Formula, Space group, System, Theory, Remark, Result
PrAu2Ge2, P4/nmm, -, ML-DFT (r2SCAN), -, bulk modulus B 104 GPa
W₂Mo₃ReSc₆N₁₂, "Pmn2₁, #31", -, ML-DFT (r2SCAN), -, G 184 GPa
Al₂TaCsO₆, "Pmn2₁, #31", N at the O position, ML-r²SCAN with HSE06 band edges, further charges may be stable, (0/-) charge transition level above the VBM 2.36 eV
In₀.₃₇₅Ga₀.₆₂₅As₀.₀₆₂₅Sb₀.₉₃₇₅/AlAs₁₋ₓSbₓ (x = 0.875) heterojunction on a (001) GaSb substrate, -, -, ML-HSE06 + spin-orbit coupling, this method failed a lab check, CBO (AlAs₀.₁₂₅Sb₀.₈₇₅ − In₀.₃₇₅Ga₀.₆₂₅As₀.₀₆₂₅Sb₀.₉₃₇₅) 0.61 eV
ZnSr₂O₃, "C2/c, #15", Eu at the Sr position, ML-r²SCAN with HSE06 band edges, further charges may be stable, (+/0) charge transition level above the VBM 2.64 eV
Pd₂In₂Cr₃Zn₁₁, "Cmmm, #65", -, ML-hybrid DFT (HSE06), -, predicted E_gap 0.00 eV
amorphous Sn40Ga34Si18Hf8 oxide, -, -, ML-r²SCAN+rVV10, a learned potential made the glass, Young's modulus of elasticity 113 GPa
Ti₁₀BeO₂₀, "P1̄, #2", "(011̄) slab, from the bulk band edges", ML-r²SCAN+U, -, ionization potential (IP) 4.55 eV
Be₃YAs₃, "Pca2₁, #29", temperature: 300, ML-r²SCAN+rVV10, -, "isotopically pure average lattice thermal conductivity at 300 K (r2SCAN, BTE) 7.9 W m-1 K-1"
Lu on AlP(110), -, -, ML-DFT (r2SCAN), -, areal energy density of the interface -1.69 J/m^2
Co₃Fe₉Zr₂Ge₈, "Cm, #8", -, ML-DFT (r2SCAN), -, predicted E_gap 0.00 eV
MgCa₂Li₄Si₂N₆, "C2/m, #12", "Ge at the N position, growth conditions giving the lowest defect formation energy", ML-r²SCAN with HSE06 band edges, further charges may be stable, formation energy ΔEf with the Fermi level at the center of the bandgap 3.86 eV
Ba₂HoNaTe₂O₂, "R3̄m, #166", -, ML-G0W0 with spin-orbit coupling, 4f levels left out, predicted E_gap 2.91 eV
TlUO₈HSe₂, "P2₁/c, #14", -, ML-DFT (r2SCAN), -, "isotopically pure average lattice thermal conductivity at 300 K (r2SCAN, BTE) 0.65 W m-1 K-1"
MoGeBi, "C2/m, #12", (001) slab, ML-DFT (r2SCAN), -, surface energy σ 0.25 J/m^2
AgMg (110)–HfSi (111) (FeB structure) interface, -, -, ML-r²SCAN+rVV10, this method failed a lab check, work of separation 2.07 J/m^2
amorphous Ge19Ga12As9Si22Te38, -, -, ML-r²SCAN+D3, a learned potential made the glass, ΔEf -0.02 eV per atom
monolayer GaTe on AuAl2(111), -, -, ML-r²SCAN+rVV10, -, work of separation without relaxation 0.44 J/m^2
β-Ga₂O₃/β-Al₀.₇₅In₀.₅Ga₀.₇₅O₃ heterojunction on a (2̄01) β-AlIn₀.₂₅Ga₀.₇₅O₃ substrate, -, -, an ML model of a dielectric-dependent hybrid + spin-orbit coupling, this method failed a lab check, VBO (β-Ga₂O₃ − β-Al₀.₇₅In₀.₅Ga₀.₇₅O₃) -0.34 eV
β-Ga₂O₃ (100) with an YIr₂ overlayer, -, -, ML-r²SCAN with HSE06 band edges, this method failed a lab check, ΦBn 0.28 eV
MgHfPd₂, "Fm3̄m, #225", -, ML-DFT (r2SCAN), -, electrical resistivity at 300 K 18.7 μΩ cm
bilayer SiPO3F, -, -, ML-r²SCAN+rVV10, this method failed a lab check, work of separation 0.205 J/m^2
Sn₄FeMn, "P4/nbm, #125", -, ML-DFT (r2SCAN), -, bare plasma frequency ωpl 3.05 eV
amorphous Zn₀.₈₄Zr₀.₁₆O₁.₁₆, -, -, ML-r²SCAN+rVV10, a learned potential made the glass, dens. 5.53 g/cm^3